ML-r2SCAN meta-GGA predicts that a neutral boron vacancy in Pt5B2P (I4/mcm, #140) (B-rich conditions) has an E_form of -0.37 eV.
ML-r2SCAN meta-GGA predicts that a neutral gadolinium vacancy in Gd3CoO6 (P-1, #2) (Gd-rich conditions) has an E_form of 11.94 eV.
ML-r2SCAN meta-GGA gives a neutral oxygen vacancy in orthorhombic M-type LaFe12O19 (O-rich conditions) an E_form of 3.63 eV.
ML-r2SCAN meta-GGA gives a neutral oxygen vacancy in YSc2Co9O18 (Pnma, #62) (O-rich conditions) an E_form of 3.34 eV.
ML-r2SCAN meta-GGA gives a neutral phosphorus vacancy in SrSc2P4 (Fddd, #70) (P-rich conditions) an E_form of 1.27 eV.
ML-r²SCAN+rVV10 gives a neutral chlorine vacancy in Ca2YAgPCl5 (R-3m, #166) (Cl-rich conditions) an E_form of 4.59 eV.
ML-r2SCAN meta-GGA predicts that a neutral palladium vacancy in Ni3Pd2Cu3 (P4mm, #99) (Pd-rich conditions) has an E_form of 1.45 eV.
ML-r2SCAN meta-GGA predicts that a neutral N vacancy in Ba6In2N (Fm-3m) (N-rich) has an E_form of 2.12 eV.